Estimates for ideal, clean interfaces

surrogate r2SCAN+rVV10 run on Im-3m Ra(100) on Pm-3m YPt3(100) finished: work of separation = 2.84 J m⁻²
surrogate r2SCAN+rVV10 run on B2 TmTl(110)/cubic PbTe(110) (remark: this method failed a lab check: work of separation) finished: work of separation = 1.24 J m⁻²
surrogate r2SCAN+rVV10 run on TiSi2(001) [Fddd]/orthorhombic Cu3Sn(100) finished: work of separation = 2.56 J m⁻²
surrogate r2SCAN+rVV10 run on monoclinic Sr2Ru3O10(100)/tetragonal Sn(100) finished: work of separation = 1.69 J m⁻²
surrogate r2SCAN+rVV10 run on hexagonal Tc(10-10)/rhombohedral KYS2(10-14) (remark: this method failed a lab check: work of separation) finished: work of separation = 1.73 J m⁻²
surrogate r2SCAN+rVV10 run on cubic SrTiO3(110)/monoclinic Sr2B2O5(100) finished: work of separation = 0.92 J m⁻²
surrogate r2SCAN+rVV10 run on pyrochlore Bi2Ru2O7(111)/cubic CoSi2(111) finished: work of separation = 3.12 J m⁻²
surrogate r2SCAN+rVV10 run on rhombohedral RbPrSe2(10-14)/rhombohedral RbHoS2(10-11) finished: work of separation = 0.52 J m⁻²
surrogate r2SCAN+rVV10 run on β-Ta2N(10-10)/hexagonal BaAg5(11-21) finished: work of separation = 2.31 J m⁻²
surrogate r2SCAN+rVV10 run on orthorhombic V2B3(111)/NaCl-type InTe(111) finished: work of separation = 1.56 J m⁻²
surrogate r2SCAN+rVV10 run on face-centered cubic Pt(111)/rhombohedral NiTiO3(0001) (remark: this method failed a lab check: work of separation) finished: work of separation = 1.66 J m⁻²
surrogate r2SCAN+rVV10 run on face-centered cubic Pd(100)/trigonal AgScSe2(10-12) (remark: this method failed a lab check: work of separation) finished: work of separation = 2.01 J m⁻²
surrogate r2SCAN+rVV10 run on hexagonal Be(10-10)/hexagonal MgTe(10-10) (remark: this method failed a lab check: work of separation) finished: work of separation = 0.89 J m⁻²
surrogate r2SCAN+rVV10 run on Pmmn Cu3Sn(001) on R-3m Ge4As2Te7(0001) (remark: this method failed a lab check: work of separation) finished: work of separation = 0.5 J m⁻²
surrogate r2SCAN+rVV10 run on vacancy-ordered double perovskite Cs2ZrCl6(110)/monoclinic HfS3(001) finished: work of separation = 0.17 J m⁻²
surrogate r2SCAN+rVV10 run on Y(0001)/LiCl(001) (remark: this method failed a lab check: a work of adhesion's change between two substrates) finished: work of separation = 0.45 J m⁻²
surrogate r2SCAN+rVV10 run on orthorhombic ScAlO3(110)/SiO2(101) [P41212] finished: work of separation = 3.34 J m⁻²
surrogate r2SCAN+rVV10 run on chalcopyrite MgGeP2(100)/orthorhombic CaNb2O4(010) finished: work of separation = 1.16 J m⁻²
surrogate r2SCAN+rVV10 run on P4/mbm Nb3B2(100) on P-421c Pd4Se(100) finished: work of separation = 4.56 J m⁻²
surrogate r2SCAN+rVV10 run on pyrochlore Bi2Ru2O7(111)/orthorhombic Zr2Se(010) finished: work of separation = 3.62 J m⁻²
surrogate r2SCAN+rVV10 run on orthorhombic Nd2S3(101)/tetragonal AlInAs2(112) [zincblende (110)] finished: work of separation = 0.56 J m⁻²
surrogate r2SCAN+rVV10 run on full-Heusler Co2FeGa(100)/face-centered cubic Pt(111) finished: work of separation = 4.94 J m⁻²
surrogate r2SCAN+rVV10 run on trigonal NiTe2(0001)/bct In(110) finished: work of separation = 0.7 J m⁻²
surrogate r2SCAN+rVV10 run on La(001)/Ti-terminated Ti5Si3(0001) (remark: this method has passed no lab check, and failed one on pairs that react) finished: work of separation = 2.49 J m⁻²
surrogate r2SCAN+rVV10 run on spinel ZnCr2O4(100)/orthorhombic SrHfO3(010) finished: work of separation = 2.18 J m⁻²
surrogate r2SCAN+rVV10 run on P4/mmm TaRu(110) on Fm-3m MgO(100) (remark: this method failed a lab check: work of separation) finished: work of separation = 1.23 J m⁻²
surrogate r2SCAN+rVV10 run on orthorhombic CrB(111)/FeB-type ZrGe(001) finished: work of separation = 2.66 J m⁻²
surrogate r2SCAN+rVV10 run on cubic VN(100)/hexagonal MnTe(10-10) (remark: this method failed a lab check: work of separation) finished: work of separation = 0.59 J m⁻²
surrogate r2SCAN+rVV10 run on P-Ti3AlC(111)/tetragonal TaO2(101) finished: work of separation = 3.72 J m⁻²
surrogate r2SCAN+rVV10 run on trigonal Pd3P2S8(0001)/hexagonal InN(10-10) finished: work of separation = 0.39 J m⁻²
surrogate r2SCAN+rVV10 run on hexagonal Ru(0001)/cubic ZrMo2(111) finished: work of separation = 5.83 J m⁻²
surrogate r2SCAN+rVV10 run on orthorhombic IrSi(101)/CsCl-type TiRe(110) finished: work of separation = 5.02 J m⁻²